Crystal, Symmetry, System, Method, Remark, Result
amorphous Si73La27 oxynitride with 31% N, -, -, an ML model of a learned potential, -, mass density (ρ) 3.82 g/cm3
Ru2Te3S, "P2_1, no. 4", (30-4) slab, ML-DFT-r2SCAN, -, ionization potential (IP) 4.92 eV
rutile iron dioxide, -, (110) slab, an ML model of the study of adsorption in HSE06 (starting from r2SCAN's structures), -, HSE06 ΔE_ads(H) -2.02 eV
Cd4SeS3, "R3m, no. 160", substitutional F on the Se site (F_Se), ML-DFT-HSE06, further charges may be stable, (1+/0) CTL above the VBM 1.69 eV
Nd3BeCrS7, "P6_3, no. 173", "substitutional P on the S site (P_S), in the growth that favours it most", ML-r2SCAN with HSE06 band edges, further charges may be stable, energy of defect formation with the Fermi level at the gap centre 1.42 eV
PbGe5O12, P-31m, (11-22) surface, ML-DFT-r2SCAN, -, ionization potential (IP) 7.65 eV
BaScIn2, "P4/mmm, no. 123", (212) slab, ML-DFT-r2SCAN, -, surface energy σ 0.70 J m⁻²
K2BeSnSe4, "I-4, no. 82", -, ML-r2SCAN+rVV10, -, mh* 0.84 m₀
MgBi3, "Imm2, no. 44", -, ML-r2SCAN+rVV10, -, B0 40.5 GPa
amorphous Si68B21Ni11 oxynitride with 58% N, -, -, ML-r2SCAN+rVV10, a learned potential made the glass, Young's modulus E 151 GPa
BaLaCrTiO6, "Pmma, no. 51", -, ML-r2SCAN+U, without LO-TO splitting, ω_max(Γ) 777 1/cm
EuPd2Ga4, "Pnma, no. 62", (101) slab, an ML model of the study of adsorption in HSE06+D4 (starting from r2SCAN's structures), -, E_ads(S) from HSE06+D4 -1.78 eV
Pm2Zn4Cr5CoRh6, "P-3m1, no. 164", -, ML-DFT-r2SCAN, -, B0 134 GPa
zirconium tetrafluoride, "I4_1/amd, no. 141", "(112) slab, from the bulk band edges", ML-DFT-HSE06, -, ionization potential (IP) 11.96 eV
CrC6H2O4Ta2·4H2O, "C2/c, no. 15", -, ML-r2SCAN+rVV10, -, predicted band gap 1.71 eV
YPd3 contact on β-Ga2O3(100), -, -, ML-r2SCAN with HSE06 band edges, this method failed a lab check, Ec − EF at the interface 0.25 eV
ZrW, "Fd-3m, no. 227", "interchange of one Zr atom and one W atom, charge: 0", ML-DFT-r2SCAN, -, ΔE for site exchange of a nearby atom pair 0.32 eV
Ba3Pd2O7, "P-1, no. 2", -, ML-DFT-r2SCAN, -, shear modulus 35.1 GPa
a-Sn0.55Mg0.28In0.1Zr0.07O1.67, -, -, ML-DFT-r2SCAN, a learned potential made the glass, static dielectric constant 14.5
Ba7Al7Sb3C8, "P-31m, no. 162", -, ML-r2SCAN+rVV10, -, predicted band gap 0.00 eV
Zr6Ga6NiPd, Immm, -, ML-DFT-r2SCAN, -, intraband plasma frequency 2.42 eV
lithium aluminum oxide, "R-3m, no. 166", "(10-11) slab, from the bulk band edges", ML-DFT-r2SCAN, -, ionization potential (IP) 6.26 eV
LaRhCoAs2, "I-4m2, no. 119", -, ML-DFT-r2SCAN, -, predicted band gap 0.00 eV
Na2MgGeTe4, "I-4, no. 82", -, ML-DFT-r2SCAN, -, static dielectric constant ε0 9.1
"HfMn on amorphous HfSiO4, with 2 O/nm² at the interface", -, -, ML-DFT-r2SCAN, a learned potential made the glass, ideal work of separation with unrelaxed surfaces 2.49 J m⁻²
C2/m ZnV2O6(001) on P4/nmm PrSF(001), -, -, ML-r2SCAN+rVV10, this method failed a lab check, ideal work of separation (W_sep) 0.78 J m⁻²
LiTl2PaSe4, "Pc, no. 7", -, ML-DFT-HSE06, -, predicted band gap 1.93 eV
Cd2SnSiP4, "I-4, no. 82", (101) slab, ML-DFT-PBEsol, -, surface energy σ 0.81 J m⁻²
HfN(100) [Fm-3m]/Ca3PN(110) [Pm-3m], -, -, ML-r2SCAN+rVV10 with HSE06 band edges, this method failed a lab check, Ec − EF at the interface 0.82 eV
SrTeS3, "Pnma, no. 62", -, ML-r2SCAN+rVV10, -, me* 0.85 m₀
MnAu6Zn12, "R-3, no. 148", -, ML-DFT-r2SCAN, -, intraband plasma frequency 4.84 eV
Y2Sc3Si4, "Pnma, no. 62", -, ML-DFT (LDA), -, shear modulus 58 GPa